# ML estimates for known or invented materials (not first-principles results)

With ML-r2SCAN, we obtain for orthorhombic ZnGaSi<sub>6</sub>PS<sub>10</sub> (Pbcn, No. 60) a mean κ<sub>lat</sub> at 300 K with no phonon–isotope scattering (r2SCAN phonon BTE) of 4 W m⁻¹ K⁻¹.
Calculations on a NbIr<sub>3</sub>/6H-SiC(000-1) Schottky junction with ML-r2SCAN yield an interfacial energy per unit area (γ<sub>int</sub>) of 1.4 J m⁻².
Calculations on the (As_Si + Si_As) defect complex in tetragonal As<sub>2</sub>Si (I4/mcm, No. 140) (charge: 0) with ML-r2SCAN yield a ΔE for site exchange of a nearby atom pair of 1.4 eV.
Calculations on cadmium(0001) on top of disilicon dinitride oxide (110) with ML-r2SCAN+rVV10 with HSE06 band edges yield an n-type Schottky barrier of 4.1 eV.
Calculations on Ba5Ca5Ge6P4Au10 (P3m1) with ML-r2SCAN yield a shear elastic modulus of 30 GPa.
Calculations on tetragonal AgCuMgSiS<sub>4</sub> (I-4, No. 82) with ML-r2SCAN yield an ε<sub>s</sub> of 8.
Calculations on amorphous Si69Al25Sc6 oxynitride with 27% N with an ML model of a learned potential yield a ρ<sub>mass</sub> of 2.7 g/cm^3.
Calculations on amorphous (Ta<sub>2</sub>O<sub>5</sub>)<sub>0.342</sub>(GeO<sub>2</sub>)<sub>0.564</sub>(ZrO<sub>2</sub>)<sub>0.094</sub> with ML-r2SCAN+rVV10 (remark: a learned potential made the glass) yield a Young modulus of 77 GPa.